These calculated values have been blurred a little, so none is exact

Crystal; System; Functional; Binding energy for Hf_Al(+1) + v_N(-1) → Hf_Al–v_N(0) [eV]
wurtzite AlN; hafnium on the aluminum site paired with a nitrogen vacancy; approximate HSE06; 2.74